About these data: all values are estimated by a machine-learned model of the named method and are neither calculated nor measured. Some random noise has been added.

Within ML-HSE06, the pair binding energy (energy of the isolated neutral defects minus that of the neutral pair) for Cr on the Si sublattice next to one Li atom in place of a host Ge atom in SiGe (F-43m) comes to about 2.1 eV.
ML-HSE06 puts the binding energy (separated minus paired, all defects neutral) for Li occupying one Ti site next to In substituting for Ti in rutile TiO2 at -0.77 eV.
ML-r2SCAN predicts the segregation energy per atom (most stable interface position minus a position inside the semiconductor) for the N-on-Si substitution at the amorphous Al2Ti2O7/Si(001) interface (remark: an idealized interface; a learned potential made the glass) to be -1.46 eV.
With exchange and correlation described by ML-r2SCAN+rVV10, the relaxed film-substrate work of separation for NiAl(110) bonded to TaN(110) (rock salt structure) with Cl at a dose of 3.7e14 cm^-2 in between (remark: this method has passed no lab check, and failed one on pairs that react) is 0.3 J/m2.
In ML-HSE06, the neutral-state binding energy associated with the V_As defect immediately neighbouring one W atom in place of a host Al atom in zinc-blende AlAs is about 0.97 eV.
Result for a substitutional H atom in the first coordination shell of one Pd atom in an interstitial position in germanium, ML-HSE06 level, neutral binding energy (referenced to the two isolated neutral defects, positive if pairing is favoured): 2.07 eV.
We report the ML-r2SCAN interface segregation energy (lowest-energy interface site minus semiconductor bulk site) for an extra Ni atom between lattice sites in the interfacial region of Au/SiGe(001) (remark: an idealized interface) as -0.4 eV.
The ML-HSE06 defect binding energy (pair and separate parts all uncharged, positive means bound) for a complex of a single B atom replacing W and an added Fe atom on top of the layer at nearest-neighbour separation in monolayer WS2 is 4.7 eV.
Entry for the Ta_i defect at the buried interface of Cd-covered Si(110) (remark: an idealized interface): ML-r2SCAN interfacial dopant segregation energy = -1.31 eV.
